ML-r2SCAN with HSE06 band edges gives Rh replacing Ca in Ca₂Se₃O₈ in P-1 (at the chemical potential limit most favorable to the defect) (remark: further charges may be stable) a defect formation energy at mid-gap of 1.6 eV.
ML-r2SCAN with HSE06 band edges gives interstitial Mg in cotunnite-type MgH₂ (at the chemical potential limit most favorable to the defect) (remark: further charges may be stable) a defect formation energy at mid-gap of 2.2 eV.
ML-r2SCAN with HSE06 band edges gives H at an interstitial site in ZnAg₂GeSe₄ in I-4 (at the chemical potential limit most favorable to the defect) (remark: further charges may be stable) a defect formation energy at mid-gap of 1.3 eV.
an ML model of the study of a defect (r2SCAN+rVV10, against HSE06's band edges, with one trapped carrier's self-interaction removed) predicts that interstitial H in Ti(CO3)2 in P21/c (remark: further charges may be stable) has a ΔH_f of the defect at E_F = E_VBM + E_g/2 in its most favorable growth limit of -0.6 eV.
ML-r2SCAN with HSE06 band edges gives an In-on-Ca antisite in calcium indium oxide (CaIn₂O₄) in Cmcm (at the chemical potential limit most favorable to the defect) (remark: further charges may be stable) a defect formation energy at mid-gap of -0.9 eV.
ML-r2SCAN with HSE06 band edges predicts that S on P's site in IrP2 in P21/c (in the growth that favours it most) (remark: further charges may be stable) has a defect formation energy at mid-gap of 0.4 eV.
ML-r2SCAN with HSE06 band edges predicts that N replacing S in magnesium cadmium sulfide (MgCd₂S₃) in Imm2 (at the chemical potential limit most favorable to the defect) (remark: further charges may be stable) has a defect formation energy at mid-gap of 2.7 eV.
ML-r2SCAN+rVV10 with HSE06 band edges predicts that Zn replacing Pr in sodium praseodymium telluride (NaPrTe₂) in Fd-3m (at the chemical potential limit most favorable to the defect) (remark: further charges may be stable) has a defect formation energy at mid-gap of 1.2 eV.
an ML model of the study of a defect (r2SCAN+rVV10, against HSE06's band edges, with one trapped carrier's self-interaction removed) gives Zn replacing Ga in silver gallium telluride (AgGa₅Te₈) in P-42m (remark: further charges may be stable) a ΔH_f of the defect at E_F = E_VBM + E_g/2 in its most favorable growth limit of 0.0 eV.
ML-r2SCAN with HSE06 band edges gives F replacing O in ordered SrZr₀.₇₅Ti₀.₂₅O₃ in P-1 (at the chemical potential limit most favorable to the defect) (remark: further charges may be stable) a defect formation energy at mid-gap of -1.5 eV.
ML-r2SCAN with HSE06 band edges predicts that interstitial Ta in praseodymium tantalum oxide (PrTa₃O₉) in Pnma (at the chemical potential limit most favorable to the defect) (remark: further charges may be stable) has a defect formation energy at mid-gap of -2.7 eV.
ML-r2SCAN with HSE06 band edges predicts that Cl on O's site in CaSb2O6 in P-31m (in the growth that favours it most) (remark: further charges may be stable) has a defect formation energy at mid-gap of 1.1 eV.
ML-r2SCAN with HSE06 band edges gives F replacing O in cadmium vanadium oxide (CdV₂O₆) in Pbcn (at the chemical potential limit most favorable to the defect) (remark: further charges may be stable) a defect formation energy at mid-gap of -0.6 eV.
ML-r2SCAN+rVV10 with HSE06 band edges gives a Te-on-Sn antisite in SnIn₂BaTeS₂ in P1 (at the chemical potential limit most favorable to the defect) (remark: further charges may be stable) a defect formation energy at mid-gap of 1.3 eV.
ML-r2SCAN with HSE06 band edges gives a Mg-on-Ge antisite in ordered Mg₃Sn₀.₅Ge₀.₅O₅ in P2₁/c (at the chemical potential limit most favorable to the defect) (remark: further charges may be stable) a defect formation energy at mid-gap of 1.4 eV.
ML-r2SCAN with HSE06 band edges predicts that Au replacing W in yttrium tungsten oxide (Y₂W₃O₁₂) in Pbcn (at the chemical potential limit most favorable to the defect) (remark: further charges may be stable) has a defect formation energy at mid-gap of 5.3 eV.
ML-r2SCAN with HSE06 band edges predicts that Se on Si's site in Ag2ZnSiSe4 in I-4 (in the growth that favours it most) (remark: further charges may be stable) has a defect formation energy at mid-gap of 1.6 eV.
ML-r2SCAN with HSE06 band edges gives Ge replacing B in AmB₄O₇ in Pmn2₁ (at the chemical potential limit most favorable to the defect) (remark: further charges may be stable) a defect formation energy at mid-gap of 3.0 eV.
ML-r2SCAN with HSE06 band edges gives a Tc-on-Ra antisite in radium technetium oxide (RaTcO₃) in P6₃/mmc (at the chemical potential limit most favorable to the defect) (remark: further charges may be stable) a defect formation energy at mid-gap of 3.0 eV.
ML-r2SCAN+rVV10 with HSE06 band edges gives interstitial Te in In₂Tl₂Sc₆Te₁₂S in P-1 (at the chemical potential limit most favorable to the defect) (remark: further charges may be stable) a defect formation energy at mid-gap of 1.2 eV.
ML-r2SCAN with HSE06 band edges predicts that La replacing Ba in barium magnesium tungsten oxide (Ba₂MgWO₆) in Fm-3m (at the chemical potential limit most favorable to the defect) (remark: further charges may be stable) has a defect formation energy at mid-gap of -1.3 eV.
ML-r2SCAN with HSE06 band edges predicts that interstitial Co in Na3P7 in P212121 (in the growth that favours it most) (remark: further charges may be stable) has a defect formation energy at mid-gap of 2.4 eV.
ML-r2SCAN+rVV10 with HSE06 band edges predicts that interstitial Te in Sr₃As₄Te₄ in Pmn2₁ (at the chemical potential limit most favorable to the defect) (remark: further charges may be stable) has a defect formation energy at mid-gap of 1.3 eV.
ML-r2SCAN with HSE06 band edges predicts that Be vacancy in BeSiAsP in I212121 (in the growth that favours it most) (remark: further charges may be stable) has a defect formation energy at mid-gap of 2.3 eV.